Properties predicted by machine learning for materials that may not exist (not calculations).

According to ML-r²SCAN, Ru₅Ga in R3̄m, no. 166 has a sunlight absorbed by an opaque piece of 28 %. At the ML-r2SCAN+rVV10 level, a film of Fm3̄m yttrium dihydride (111) on P2₁/c tantalum oxynitride (111̄) shows a shortest distance across of 2.1 Å. At the ML-r2SCAN shifted to the HSE06 gap level, CaMgAs₂O₇ in P1̄, no. 2 shows an efficiency of an ideal solar cell 0.5 μm thick by direct absorption of 0 %. According to ML-r2SCAN+rVV10, the (101̄0) facet of CaP in P6̄2m, no. 189 (from the bulk band edges) has an electron affinity of 2.5 eV. At the ML-r²SCAN level, HfVMg₂ in R3m, no. 160 shows a size of the spin polarisation at Fermi level of 1 %. According to ML-r2SCAN with HSE06's shift, a-Al₀.₅₈Zr₀.₂₄Ge₀.₁₈O₁.₇₁ (remark: a learned potential made the glass; this method failed a lab check) has a refractive index at 633 nm of 1.84. According to ML-r²SCAN, Cu₄Ag₂Hg₃Se₃S₁₂ in I4̄2m, no. 121 has a size of hydrostatic d of 0.3 pC/N. At the ML-r2SCAN+rVV10 level, K₂YScTe₄ in Cc, no. 9 shows a hole density of states mass of 0.8 m_e. At the ML-r2SCAN+rVV10 level, C₄H₆N₂O₄ in P1̄, no. 2 shows a gap slope with pressure of -73 meV/GPa. According to ML-r2SCAN+SOC, La₃Cd₂HgAu₁₅Se₁₅ in P1̄, no. 2 has a conduction spin splitting of 0 meV. According to ML-r²SCAN, ordered Ir₆Al₀.₅Ga₀.₅Sn in Pmmm, no. 47 has a resistivity times mean free path of 14 ×10⁻¹⁶ Ω m². According to ML-r2SCAN shifted to the HSE06 gap, YbGaO₃ in R3̄c, no. 167 has a refractive index at 589 nm (across c) of 1.9. According to ML-r²SCAN, CaPtGa₆ in P4/mmm, no. 123 has an absorption of a small sphere in water (400 to 700 nm) of 13 μm²/μm³. At the ML-r2SCAN and r2SCAN+rVV10 level, AgScSe2 in R3m shows a reflectance below the gap of 0.24. At the ML-r2SCAN+rVV10 level, Y₆Mg₅Ga₄Bi₄Sb in R3̄m, no. 166 shows a density of 6.1 g/cm³. At the ML-HSE06+SOC level, the In₀.₁₂₅Al₀.₈₇₅N–In₀.₀₆₂₅Al₀.₈₁₂₅Ga₀.₁₂₅N heterointerface, strained to AlN (101̄0) shows an estimated first layer's gap of 4.4 eV.